Surrogate-model predictions

With ML-predicted DFT-r2SCAN, we obtain for interstitial iodine (Iᵢ) diffusion in zinc telluride (F-43m) (zinc-blende, charge state -1) a migration barrier of 0.99 eV. With ML-DFT-HSE06, we obtain for a sodium–carbon defect pair (Na(Mo)–C(Mo)) in 2H-molybdenum disulfide (P6₃/mmc) (remark: shallow levels aren't counted) a (-3/-2) defect level above the top of the valence band of 1.06 eV. Calculations on a zinc–tin defect pair (Zn(Al)–Sn(Al)) in alpha-alumina (R-3c) with ML-estimated DFT-HSE06 yield a binding energy for Fermi level in the middle of the gap (isolated defects minus complex) of 0.63 eV. Calculations on a carbon–molybdenum defect pair (Cᵢ–Mo(In)) in bixbyite indium oxide with ML-predicted DFT-HSE06 (remark: shallow levels aren't counted) yield a (0/+1) defect level above the top of the valence band of 2.43 eV. With estimated DFT-HSE06, we obtain for a nitrogen–iron defect pair (N(O)–Fe(Hf)) in ordered Hf₀.₅Zr₀.₅O₂ (Pc) (an ordered alloy) (remark: shallow levels aren't counted) a (0/+1) defect level above the top of the valence band of 2.22 eV. Calculations on a beryllium–sodium defect pair (Beᵢ–Na(Zr)) in monoclinic zirconia with ML-estimated DFT-HSE06 yield a binding energy for Na(Zr)′′′ + Beᵢ•• -> (Na(Zr)–Beᵢ)′ (isolated defects minus complex) of 2.09 eV. With surrogate DFT-HSE06, we obtain for a magnesium–boron defect pair (Mg(Zn)–B(In)) in IGZO (P2/m) (an ordered alloy) (remark: shallow levels aren't counted) a (0/+1) defect level above the top of the valence band of 0.35 eV. Calculations on a rhenium–nitrogen defect pair (Re(Hf)–N(O)) in monoclinic hafnium oxide (P2₁/c) with ML-DFT-HSE06 (remark: shallow levels aren't counted) yield a (+7/+8) defect level below the bottom of the conduction band of 5.54 eV. With surrogate DFT-HSE06, we obtain for a chromium–zirconium defect pair (Crᵢ–Zr(Si)) in low quartz (silica) (remark: shallow levels aren't counted) a (0/+1) defect level above the top of the valence band of 4.55 eV. With ML-DFT-HSE06, we obtain for Ag on Ga's site next to Hf on Ga's site in β-Ga2O3 (C2/m) a binding energy for Ag(Ga)× + Hf(Ga)• -> (Ag(Ga)–Hf(Ga))• (isolated defects minus complex) of 0.17 eV. Calculations on a sodium–molybdenum defect pair (Naᵢ–Mo(Ga)) in zinc blende gallium arsenide with surrogate DFT-HSE06 yield a binding energy for Fermi level at the valence band maximum (isolated defects minus complex) of -0.4 eV. Calculations on Ga on Sn's site next to interstitial Ni in rutile SnO2 (P42/mnm) with estimated DFT-HSE06 (remark: shallow levels aren't counted) yield a (+1/+2) defect level above the top of the valence band of 0.54 eV. Calculations on diffusion of the Se(P)-V(P) complex in gallium phosphide (F-43m) (zinc-blende, charge state 0) with ML-DFT-HSE06 yield a migration barrier of 2.86 eV. With ML-DFT-HSE06, we obtain for B on C's site next to interstitial F in C (Fd-3m) (remark: shallow levels aren't counted) a (-2/-1) defect level above the top of the valence band of 1.68 eV. With ML-DFT-HSE06, we obtain for a tungsten–chlorine defect pair (W(Al)–Cl(N)) in wurtzite aluminum nitride (remark: shallow levels aren't counted) a (+1/+2) defect level above the top of the valence band of 3.46 eV. Calculations on a sodium–vacancy defect pair (Naᵢ–V(Si)) in diamond cubic silicon (Fd-3m) with ML-estimated DFT-HSE06 (remark: shallow levels aren't counted) yield a (-1/0) defect level above the top of the valence band of 0.69 eV. Calculations on interstitial zirconium (Zrᵢ) diffusion in tungsten disulfide (P6₃/mmc) (bulk 2H, charge state 0) with ML-predicted DFT-r2SCAN yield a migration barrier of 1.62 eV. Calculations on a strontium–phosphorus defect pair (Sr(La)–P(La)) in hexagonal lanthanum oxide (P-3m1) with ML-estimated DFT-HSE06 yield a binding energy for P(La)′′′ + Sr(La)′ -> (P(La)–Sr(La))′′′′ (isolated defects minus complex) of -0.2 eV. Calculations on C on O's site next to Lu on Mg's site in MgO (Fm-3m) with ML-estimated DFT-HSE06 yield a binding energy for Fermi level at the valence band maximum (isolated defects minus complex) of -2.75 eV. Calculations on Br migration by the vacancy mechanism in TiO2 (I41/amd) (anatase, on O's site, paired with a vacancy of O, charge +3) with surrogate DFT-HSE06 yield a migration barrier of 2.03 eV. Calculations on a copper–sulfur defect pair (Cuᵢ–S(C)) in 4H-silicon carbide with estimated DFT-HSE06 yield a binding energy for neutral pair from neutral constituents (isolated defects minus complex) of 1.31 eV. Calculations on diffusion of the Ge(Zr)-V(Zr) complex in zirconium nitride (Fm-3m) (rock-salt) with ML-estimated DFT-r2SCAN yield a migration barrier of 3.14 eV. With ML-DFT-r2SCAN, we obtain for diffusion of the Pt(Ir)-V(Ir) complex in iridium (Fm-3m) (fcc) a migration barrier of 2.55 eV. Calculations on a magnesium–fluorine defect pair (Mg(Ge)–F(O)) in α-quartz germanium dioxide with ML-DFT-HSE06 yield a binding energy for F(O)• + Mg(Ge)′′ -> (F(O)–Mg(Ge))′ (isolated defects minus complex) of 2.83 eV. With ML-DFT-HSE06, we obtain for Mn on Ga's site next to P on N's site in wurtzite GaN (P63mc) (remark: shallow levels aren't counted) a (+1/+2) defect level above the top of the valence band of 0.47 eV. Calculations on a rhenium–arsenic defect pair (Re(Si)–As(Si)) in zinc blende Si₀.₅Ge₀.₅ (F-43m) (an ordered alloy) with surrogate DFT-HSE06 yield a binding energy for neutral pair from neutral constituents (isolated defects minus complex) of 0.44 eV. With ML-DFT-HSE06, we obtain for a vacancy–silver defect pair (V(Al)–Ag(Al)) in zinc blende aluminum arsenide a binding energy for neutral pair from neutral constituents (isolated defects minus complex) of 0.93 eV. With ML-estimated DFT-HSE06, we obtain for a lutetium–aluminum defect pair (Lu(Si)–Al(Si)) in β-silicon nitride (P6₃/m) a binding energy for Al(Si)× + Lu(Si)× -> (Al(Si)–Lu(Si))× (isolated defects minus complex) of 0.51 eV. With ML-predicted DFT-HSE06, we obtain for a chlorine–aluminum defect pair (Cl(N)–Al(Si)) in sinoite (disilicon dinitride oxide) a binding energy for Al(Si)′ + Cl(N)•• -> (Al(Si)–Cl(N))• (isolated defects minus complex) of 2.15 eV. Calculations on a phosphorus–barium defect pair (P(O)–Ba(Hf)) in hafnium silicate (I4₁/amd) with ML-predicted DFT-HSE06 (remark: shallow levels aren't counted) yield a (-3/-2) defect level above the top of the valence band of 4.1 eV. Calculations on a cobalt–niobium defect pair (Coᵢ–Nb(Ga)) in CuAu-type In₀.₅Ga₀.₅As (an ordered alloy) with estimated DFT-HSE06 yield a binding energy for Nb(Ga)× + Coᵢ• -> (Nb(Ga)–Coᵢ)• (isolated defects minus complex) of 0.3 eV. With estimated DFT-HSE06, we obtain for a phosphorus–carbon defect pair (P(Zn)–C(O)) in wurtzite zinc oxide a binding energy for neutral pair from neutral constituents (isolated defects minus complex) of 2.53 eV.